| Formula | Space group | System | Functional | Remark | Ionisation energy [eV] |
|---|---|---|---|---|---|
| orthorhombic AgTlS2 | Pnma | (021) facet | ML-DFT (r2SCAN) | - | 5.4 |
| rhombohedral K2Ba2O3 | R-3m | (0001) facet | ML-DFT (r2SCAN) | - | 1.4 |
| monoclinic KErO2 | P21/c | (10-1) facet | ML-DFT (r2SCAN) | 4f levels left out | 3.8 |
| monoclinic SrTiSiRh6O14 | C2/c | (11-1) facet | ML-DFT (r2SCAN) | - | 4.6 |
| GeO | Pmn21 | (010) surface | ML-r2SCAN+rVV10 | - | 5.3 |
| orthorhombic Y3GaTe6 | Cmc21 | (010) facet | ML-DFT (r2SCAN) | - | 5.3 |
| NaV3O8 | P21/m | (10-1) surface | ML-DFT (r2SCAN) | - | 7.6 |
| triclinic SrWSiN4 | P1 | (101) facet | ML-DFT (r2SCAN) | - | 4.5 |
| trigonal ordered MgSe0.5S0.5 | P3m1 | (01-14) facet | ML-r2SCAN+rVV10 | - | 6.4 |
| rhombohedral KZn2ScO4 | R-3m | (10-11) facet | ML-DFT (r2SCAN) | - | 4.1 |
| monoclinic GeSiS | P2 | (101) facet | ML-DFT (r2SCAN) | - | 5.3 |
| orthorhombic ordered YTa0.5Nb0.5ON2 | Pmn21 | (010) facet | ML-DFT (r2SCAN) | - | 5.5 |
| Cd15PtTe15 | Pc | (010) surface | ML-DFT (r2SCAN) | - | 5.1 |
| triclinic BaZr2ZnN4O16 | P-1 | (010) facet | ML-r2SCAN+rVV10 | - | 7.6 |
| tetragonal Sr2ZrGe4O12 | P4/nbm | (100) facet | ML-DFT (r2SCAN) | - | 6.9 |
| Ag2Si2O5 | F-43m | (210) surface | ML-DFT (r2SCAN) | - | 6.0 |